Neural-network predictions for possibly hypothetical materials.

Compound	Symmetry	Theory	Incompressibility [GPa]
Er-Th-Ni-Pd compound Er2Th2NiPd	Pm, no. 6	ML-r2SCAN	72
NbV2B	Cmcm	ML-PBEsol	234
CaAsPO6	P-6c2, no. 188	ML-r2SCAN	145
Cs4HgGa12Se6P4	I-42m, no. 121	ML-r2SCAN	46.9
SrLa2H8	Immm	ML-r2SCAN	60
Ti-Mo-Hg compound Ti2MoHg	Fm-3m, no. 225	ML-r2SCAN	158
Sc6GeAs2S3	C2/m	ML-r2SCAN	93
TiGe	Pnma	ML-PBEsol	139
Ba-Pd-Al compound BaPd4Al8	I4/mmm, no. 139	ML-r2SCAN	110
calcium palladium tin nitride CaPdSnN	P4/nmm, no. 129	ML-r2SCAN	92
gold hafnium sulfide Au2HfS3	P-1, no. 2	ML-r2SCAN+rVV10	49.7
RbLi2Mg2TlCl8	P4/nmm	ML-r2SCAN+U	27.3